Estimated by a model fitted to DFT

1. LuMg(100)/DyCl3(001) junction: ML-r2SCAN+rVV10 (remark: this method failed a lab check: work of separation) work of separation W_sep 1.48 J m⁻²
2. BaBiO3(111)/CsH(110) junction: ML-r2SCAN+rVV10 work of separation W_sep 0.87 J m⁻²
3. PtCoO2(0001)/TmIn3(100) junction: ML-r2SCAN+rVV10 work of separation W_sep 4.82 J m⁻²
4. Fm-3m CdO(100) on F-43m BAs(110): ML-r2SCAN+rVV10 work of separation W_sep 1.44 J m⁻²
5. P4/mmm PdHg(101) on Pmn21 Cu2HgSiSe4(010): ML-r2SCAN+rVV10 (remark: this method failed a lab check: work of separation) work of separation W_sep 0.84 J m⁻²
6. ZrSi(010)/Sb2Te3(0001) junction: ML-r2SCAN+rVV10 (remark: this method failed a lab check: work of separation) work of separation W_sep 0.66 J m⁻²
7. Im-3m Mo(110) on Fm-3m RbCl(100): ML-r2SCAN+rVV10 (remark: this method failed a lab check: work of separation) work of separation W_sep 0.32 J m⁻²
8. MgO2H2(0001)/Ca2Pt3O8(0001) junction: ML-r2SCAN+rVV10 work of separation W_sep 1.15 J m⁻²